Estimated by a model fitted to DFT

Task: estimate the estimated r2SCAN+rVV10 result for HfSiO4(110) (I41/amd) covered by ThGe(100) (Fm-3m) (remark: this method failed a lab check: work of separation).
Answer: work of separation W_sep 0.86 J/m²

Q: What does estimated r2SCAN+rVV10 give for CoAl(110) (Pm-3m) covered by Er(10-10) (P63/mmc)?
A: The work of separation W_sep is 3.28 J/m².

Task: estimate the estimated r2SCAN+rVV10 result for Pmmn Cu3Sn(100) on P-3m1 Mg3Sb2(0001) (remark: this method failed a lab check: work of separation).
Answer: work of separation W_sep 1.07 J/m²

Q: What does estimated r2SCAN+rVV10 give for KLuS2(10-14) (R-3m) covered by SnSb2Te4(0001) (R-3m)?
A: The work of separation W_sep is 0.36 J/m².

Task: estimate the estimated r2SCAN+rVV10 result for NaMgF3(101) (Pnma) covered by NbP(001) (I41md) (remark: this method failed a lab check: work of separation).
Answer: work of separation W_sep 0.89 J/m²

Task: estimate the estimated r2SCAN+rVV10 result for Cu(100) (Fm-3m) covered by TiSb2(110) (I4/mcm).
Answer: work of separation W_sep 2.23 J/m²

Q: What does estimated r2SCAN+rVV10 give for MgCl2(0001) (P-3m1) covered by Cu2CdSnTe4(101) (I-42m)?
A: The work of separation W_sep is 0.12 J/m².

Q: What does estimated r2SCAN+rVV10 give for Pm-3m CuAu3(110) on Fm-3m LaS(100)?
A: The work of separation W_sep is 1.97 J/m².

Task: estimate the estimated r2SCAN+rVV10 result for MoSi2(001) (I4/mmm) covered by WN(10-10) (P-6m2).
Answer: work of separation W_sep 1.81 J/m²

Q: What does estimated r2SCAN+rVV10 give for Imma Ca3GeO(110) on P21/m PbTi3O7(001)?
A: The work of separation W_sep is 1.83 J/m².

Q: What does estimated r2SCAN+rVV10 give for Li3P(10-10) (P63/mmc) covered by CsICl2(11-20) (R-3m)?
A: The work of separation W_sep is 0.75 J/m².

Task: estimate the estimated r2SCAN+rVV10 result for FeAl3Si2(100) (Pbcn) covered by Ti3Al(10-10) (P63/mmc).
Answer: work of separation W_sep 3.45 J/m²

Q: What does estimated r2SCAN+rVV10 give for Ta4AlC3(0001) (P63/mmc) covered by LaMg3(100) (Fm-3m)?
A: The work of separation W_sep is 2.43 J/m².

Task: estimate the estimated r2SCAN+rVV10 result for Nb3S4(11-20) (P63/m) covered by Zr3Al3C5(0001) (P63/mmc).
Answer: work of separation W_sep 1.58 J/m²

Q: What does estimated r2SCAN+rVV10 give for ZnF2(100) (P42/mnm) covered by PtO2(010) (Pnnm)?
A: The work of separation W_sep is 2.44 J/m².

Q: What does estimated r2SCAN+rVV10 give for a Ni(001)/N-terminated Ta2N(0001) stack (remark: this method has passed no lab check, and failed one on pairs that react)?
A: The work of separation W_sep is 3.25 J/m².

Q: What does estimated r2SCAN+rVV10 give for RbSmO2(10-14) (R-3m) covered by Ti(0001) (P63/mmc) (remark: this method failed a lab check: work of separation)?
A: The work of separation W_sep is 1.7 J/m².

Task: estimate the estimated r2SCAN+rVV10 result for I41/amd Sn(100) on R-3m Ba3P2O8(0001) (remark: this method failed a lab check: work of separation).
Answer: work of separation W_sep 0.3 J/m²

Task: estimate the estimated r2SCAN+rVV10 result for KPrS2(10-14) (R-3m) covered by MoTe2(001) (P21/m) (remark: this method failed a lab check: work of separation).
Answer: work of separation W_sep 0.36 J/m²

Task: estimate the estimated r2SCAN+rVV10 result for an Ir(111)/B-terminated HfB2(0001) stack (remark: this method has passed no lab check, and failed one on pairs that react).
Answer: work of separation W_sep 4.86 J/m²

Q: What does estimated r2SCAN+rVV10 give for Cu2MgSiS4(010) (Pmn21) covered by RbAlF4(100) (P4/mbm)?
A: The work of separation W_sep is 0.32 J/m².

Task: estimate the estimated r2SCAN+rVV10 result for CuCl(100) (F-43m) covered by ScRh3(110) (Pm-3m) (remark: this method failed a lab check: work of separation).
Answer: work of separation W_sep 2.29 J/m²

Q: What does estimated r2SCAN+rVV10 give for Zr3AlN(021) (Cmcm) covered by LiPb(11-20) (R-3m)?
A: The work of separation W_sep is 1.89 J/m².

Task: estimate the estimated r2SCAN+rVV10 result for BaZnF4(110) (Cmc21) covered by ScAlN2(100) (Pmc21) [wurtzite (11-20)].
Answer: work of separation W_sep 1.45 J/m²